Values estimated by a neural network for materials that may not exist.

Task: estimate the ML-r²SCAN with HSE06 band edges result for a Dy<sub>i</sub> center in DyMoN<sub>3</sub> [P2<sub>1</sub>/m] (remark: further charges may be stable; 4f levels left out).
Answer: (+1/0) defect level above the top of the valence band 2.0 eV